Estimates from a network trained on simulations for known or invented materials (not simulated directly).

Ca4Bi2O(001) on top of Cr2O3(10-11) by ML-r2SCAN+rVV10 (remark: this method failed a lab check) → work of separation 1.55 J/m²
SrO(100) on top of trigonal SiO2(10-10), coincidence cell 2 by ML-r2SCAN+rVV10 (remark: this method failed a lab check) → work of separation 2.40 J/m²
GeSe(001) on top of YNbO4(010) by ML-r2SCAN+rVV10 (remark: this method failed a lab check) → work of separation 0.31 J/m²
Mo(110) on top of hexagonal GaN(10-10) by ML-r2SCAN+rVV10 (remark: this method failed a lab check) → work of separation 3.02 J/m²
Pb(111) on top of Zn2PN3(100) by ML-r2SCAN+rVV10 (remark: this method failed a lab check) → work of separation 0.81 J/m²
TlAgTe(101) on top of TiZrO4(102) [P2_1] [ferroelectric hafnia (210)] by ML-r2SCAN+rVV10 (remark: this method failed a lab check) → work of separation 0.61 J/m²
Pnma YF3(010) on P63mc ZnSe(11-20) by ML-r2SCAN+rVV10 (remark: this method failed a lab check) → work of separation 0.31 J/m²
ZrRh3(110) on top of BaWO4(001) by ML-r2SCAN+rVV10 (remark: this method failed a lab check) → work of separation 1.41 J/m²